Estimates, from a fitted model

compound | ML-estimated elastic constant C11 [GPa]
KCaF3 111
NaNiH3 121
F (Im-3m) 6.1
TiAuMo 292
Li3NaCr2O8 79
YbCr6Fe3SbO16 313
Fe0.85Co0.15F2 125
Br0.39Cl0.61K 38.1
VF (Im-3m) 146
Ti3Ru 234
Zr0.8Hf0.2Si0.94 274
BeZn2GeP2O10 149
Nb5GeB2 419
SmIO 106
Er4Ti4ZnBeSe16 102
GdNi2O2N (I4/mmm) 282